# ML estimates for real and hypothetical materials (not simulated directly)

When SrWO₄ (I4₁/a) is calculated with ML-DFT-r2SCAN, the ε_inf is 3.34.
When NaAsOS (Cc) is calculated with ML-DFT-r2SCAN, the ε∞ (r2SCAN) is 4.19.
We ran ML-r²SCAN+U and HSE06 on Ge₂Mn₃O₈ (P6₃mc) and found that its ε_inf is 4.38.
We ran ML-HSE06, on the structure from r²SCAN on Ca₃VN₃ (Cmcm) and found that its optical dielectric constant ε∞ calculated with HSE06 is 6.41.